Q: What does ML-r2SCAN+rVV10 give for AgBr(100) deposited on Cu₂CdGeSe₄(001) (remark: this method failed a lab check)?
A: The work of separation is 0.58 J/m².

Q: What does ML-r2SCAN+rVV10 give for Zn₄CuB₁₂P₁₃ [R-3m, rhombohedral] (remark: without LO-TO splitting)?
A: The highest zone-center phonon frequency is 784 cm-1.

Task: estimate the ML-r²SCAN result for Li₂SrMg₄Ga₂N₆ [P-1, triclinic].
Answer: predicted band gap 2.46 eV

Task: estimate the ML-r2SCAN on a learned potential's paths result for Sc interstitial migration in PrSc₁₅In₁₆O₄₈ [R3, rhombohedral] (ion charge: 2, path: the easiest).
Answer: migration barrier 2.41 eV